Neural-network predictions for real and hypothetical materials (not first-principles results):

[ML-r2SCAN meta-GGA] trigonal Sc2CeLa3S9 (space group P-3m1): mean lattice thermal conductivity with one isotope of each element at 300 K by the Boltzmann equation in r2SCAN = 1.49 W/(m K)
[ML-r2SCAN meta-GGA] monoclinic Bi4Se5S (space group C2/m), at T = 300 K: isotopically pure lattice thermal conductivity = 1.11 W/(m K)